Rb2SrU2S7 in I4/mmm by ML-HSE06 -> predicted E_gap 2.07 eV
MoMg2BaN4 in Pmn2_1, #31 by ML-r2SCAN -> optical dielectric constant 5.25